Machine-learning estimates, not calculations

Calculations on an As_Ga substitution paired with titanium on the gallium site in zinc-blende GaAs (F-43m) with estimated HSE06 yield a binding energy associated with As_Ga(0) + Ti_Ga(0) → As_Ga–Ti_Ga(0) of 0.21 eV. With ML-predicted r2SCAN, we obtain for Sb on interstitial sites with charge +3 in AlAs (zinc-blende) a migration barrier of 1.57 eV. With estimated HSE06, we obtain for a nearest-neighbor pair of an indium atom occupying a boron site and a fluorine atom occupying a nitrogen site in h-BN (P63/mmc) a charge-conserving binding energy for F_N(+1) + In_B(0) → F_N–In_B(+1) of 2.81 eV. With ML-HSE06, we obtain for Li on Al's site next to Sn on Al's site in α-Al2O3 (remark: shallow levels aren't counted) a transition level above valence band (+1/0) of 0.83 eV. Calculations on Mn at a Si site next to an extra, interstitial Mn atom in diamond cubic Si with surrogate HSE06 yield an energy gain upon Mn_Si(0) + Mn_i(0) → Mn_Si–Mn_i(0) of 1.49 eV. Calculations on a Si atom occupying a Ga site paired with a Cl interstitial in monoclinic Ga2O3 with ML-predicted HSE06 yield a binding energy at E_F = the host's own trapped hole's level of -0.39 eV. Calculations on a nearest-neighbor pair of a Li_Mo substitution and fluorine replacing a sulfur atom in 2H-MoS2 (P63/mmc) with ML-estimated HSE06 yield a fixed-charge binding energy (q = -1) of 2.24 eV. Calculations on the Ga_As-Ni_B complex in zinc-blende BAs with estimated HSE06 yield a binding energy (positive if they attract) (between neutral defects) of 1.16 eV. Calculations on a single Ta atom replacing Al as a nearest neighbour of one Fe atom in place of a host La atom in rhombohedral LaAlO3 with surrogate HSE06 yield a binding energy (positive if they attract) (Fe_La(-2) + Ta_Al(0) → Fe_La–Ta_Al(-2)) of 0.88 eV. Calculations on interstitial Mo [+4] in garnet Y3Al5O12 with ML-predicted r2SCAN yield a rate-limiting migration barrier of 1.44 eV. With ML-predicted HSE06, we obtain for the first-neighbour pair formed by the Te_S substitutional defect and the H interstitial in bulk 2H-WS2 a charge-neutral pair binding energy of -0.04 eV. With ML-estimated r2SCAN, we obtain for the +2 state of Ge atom at an interstitial site in GaP (zinc-blende) a long-range migration barrier of 1.36 eV. With estimated HSE06, we obtain for one Co atom in an interstitial position with C occupying one O site as its nearest neighbour in c-In2O3 a binding energy (positive if they attract) (between neutral defects) of 1.03 eV. With ML-estimated HSE06, we obtain for As on N's site next to interstitial C in wurtzite AlN (P63mc) (remark: shallow levels aren't counted) a position of the +4/+2 level above the VBM of 0.74 eV. Calculations on W at a site normally held by Hf and a single Cu interstitial on neighbouring sites in hafnon (HfSiO4) with estimated HSE06 (remark: shallow levels aren't counted) yield a transition level above valence band (0/-1) of 5.6 eV. With surrogate HSE06, we obtain for an interstitial Li atom immediately neighbouring the N_i defect in monoclinic HfO2 (P21/c) (remark: shallow levels aren't counted) a E(+2/0) − E_VBM of 2.24 eV. Calculations on one Pt atom in place of a host Si atom and the I_Si substitutional defect on neighbouring sites in 4H-SiC with ML-predicted HSE06 (remark: shallow levels aren't counted) yield a transition level for -1/-2 relative to the VBM of 2.74 eV. Calculations on nitrogen replacing an oxygen atom next to substitutional phosphorus on the oxygen sublattice in α-quartz SiO2 with estimated HSE06 (remark: shallow levels aren't counted) yield a +1/0 level relative to the VBM of 2.89 eV. With ML-predicted r2SCAN, we obtain for Sb on interstitial sites with charge -1 in fluorite CaF2 a long-range migration barrier of 0.72 eV. With ML-estimated HSE06, we obtain for Cl on N's site next to O on N's site in wurtzite GaN a binding energy (positive if they attract) (between neutral defects) of 0.27 eV. Calculations on interstitially diffusing Ti in charge state +2 in YOF (R-3m) (rhombohedral) with ML-HSE06 yield a hopping barrier for long-range diffusion of 1.78 eV. With estimated HSE06, we obtain for interstitial H next to interstitial Ni in baddeleyite (ZrO2) a binding energy (positive if they attract) (H_i(+1) + Ni_i(+2) → H_i–Ni_i(+3)) of -0.18 eV. With surrogate HSE06, we obtain for a complex of a Li atom occupying a Mg site and a Mn atom at an interstitial site in MgO (Fm-3m) a pair binding energy at total charge +3 of 2.45 eV. Calculations on the interstitial C atom with charge 0 in ZrSiO4 (zircon-type) with estimated r2SCAN yield a diffusion barrier of 1.71 eV.